Machine-learning estimates, not calculations

According to surrogate r2SCAN+rVV10, P4/mcc TaTe4(110) on F-43m AlP(110) (remark: this method failed a lab check: work of separation) has an ideal work of separation of 0.6 J/m2. At the surrogate r2SCAN+rVV10 level, the Ti5Si3 (10-10)/ZrGe (001) interface shows an ideal work of separation of 3.1 J/m2. According to surrogate r2SCAN+rVV10, the Co2Si (101)/WN (10-10) interface has an ideal work of separation of 2.8 J/m2. According to surrogate r2SCAN+rVV10, the Zr5Te4 (110)/Na2S (110) interface (remark: this method failed a lab check: work of separation) has an ideal work of separation of 0.6 J/m2.